Estimates, from a fitted model

For each compound: ML-estimated fundamental band gap [electron volts]; ML-estimated average atomic volume [Å³/atom]; ML-estimated dielectric constant
K3Ge7Ga3O20 | 4.9, 13.50, 8.0
Yb2TlBiSe6 | 0.59, 26.9, 31.1
Tl16H10N2O2 | 1.1, 19.53, 23.1
BeO0.67Se0.33 | 4.9, 9.98, 8.8
SnTe0.6Se0.4 | 0.33, 29.9, 109
KSrAs | 1.0, 33.7, 12.0
Ga1.02Sb0.98S0.03 | 0.68, 28.3, 16.0
Rb0.06Cs2.94PW3O13 | 3.3, 16.49, 15.1
Mn0.25Cu0.75O | 1.3, 10.92, 12.1
KLuP2H2O8 | 7.5, 12.28, 7.2
As2Te2.95S0.05 | 0.69, 28.3, 204
Pb0.6Hg0.4Te0.55Se0.35S0.1 | 0.69, 30.1, 49.4
TlInS3 | 1.9, 24.8, 22.4
Li2TiGeS5 | 1.8, 19.50, 16.0
CaLiSb | 1.4, 24.5, 17.3
Li9N2.99S1.01 | 2.5, 10.68, 9.7
Li2Sn2S5 | 2.1, 20.7, 14.3
CaAl2P2O7 | 6.6, 13.89, 6.3
SrCa2RuS2O11 | 2.4, 12.83, 8.7
Hg0.1Cd3.9As2I3 (Pa-3, #205) | 1.8, 30.8, 12.4
Na3CaTiIn3Se9 | 1.9, 27.1, 13.9
Ge0.7Ti0.3O2 | 3.5, 10.44, 20.9